Estimates, from a fitted model

compound | ML-estimated volume per atom V₀ [Å³]
AlAgBr4O12 15.1
TlYTe2 34
NaGaO3 12.8
H9RhCl3O3 11.8
FeTlSe2O6 15.4
Sm3InO 23
Te6H7O3F 16.6
NdBPt 17.3
CuGa0.9In0.1Se2 22
H4C5ClO3F 11.1
RbLi2Si12B3O30 12.2
Ge2InNa3O7 13.7
K3Rb2LiTeO6 17.9
Li2CuC4N2Cl2 16.5
KBa2TiSi2O8F 14.9
Ca3Se4O11 14.8
CeMg2Ti6Ge4C4 14.6
NaEuS2O8 12.5
Cs4BeTe6Br18 37
La6Cu2Ge7 24
Tb2Hf2Mo7O28 15.8
K2ZnTe2O6 17.2
SrZnW2O7 12.9
LiEuLaH2O2 13.1